ML estimates for materials that may not exist (not simulated directly):

ML-r2SCAN+rVV10 gives ZnYKSe3 (space group Cmcm) a vibrational free energy at 200 K of -6 meV atom⁻¹.

ML-r2SCAN+rVV10 predicts that C10H6CoN6NaO8 (space group P-1) has a vibrational free energy at 200 K of 159 meV atom⁻¹.

ML-r2SCAN+rVV10 predicts that PtCs2Cl4 (space group P4/mmm) has a vibrational free energy at 200 K of -13 meV atom⁻¹.

ML-DFT-r2SCAN predicts that In2ZnSiN4 (space group I-42m) has a vibrational free energy at 200 K of 66 meV atom⁻¹.

ML-DFT-r2SCAN gives GaAgTeS (space group I212121) a vibrational free energy at 200 K of -6 meV atom⁻¹.

ML-DFT-r2SCAN predicts that Be3Sr2BaS6 (space group Cmmm) has a vibrational free energy at 200 K of 30 meV atom⁻¹.

ML-r2SCAN+rVV10 gives MgCaBaF6 (space group P-31c) a vibrational free energy at 200 K of 28 meV atom⁻¹.

ML-r2SCAN+rVV10 gives GaNaRb2As2 (space group Ibam) a vibrational free energy at 200 K of -11 meV atom⁻¹.